# A fitted model's guesses for possibly hypothetical materials

ML-r²SCAN+rVV10 gives non-crystalline Si$_{45}$Ge$_{30}$As$_{25}$ (remark: a learned potential made the glass) an elastic modulus of 81 GPa.
ML-r2SCAN meta-GGA predicts that TbAg4In8 (space group I4/mmm) has an electron-phonon resistivity at 300 K of 24.8 uOhm cm.